Properties predicted by machine learning.

Calculations on Hg and Si on each other's sites in Na2HgSiTe4 (space group I-4) (charge: 0) with ML-r2SCAN+rVV10 yield a total energy change on exchanging the positions of two nearby atoms of 1.1 eV.
With ML-r2SCAN, we obtain for Ta and Mo on each other's sites in Ta7MoN8 (space group P-6m2) (charge: 0) a total energy change on exchanging the positions of two nearby atoms of -0.1 eV.
Calculations on the Ru_Ca + Ca_Ru antisite pair in calcium hafnium ruthenium oxide (Ca24Hf3RuO32) (space group Pm-3m, no. 221) (charge: 0) with ML-r2SCAN yield a total energy change on exchanging the positions of two nearby atoms of 2.2 eV.
With ML-r2SCAN+U, we obtain for Ni and O on each other's sites in Ca7CuNi12O32 (space group Cm) (charge: 0) a total energy change on exchanging the positions of two nearby atoms of 3.2 eV.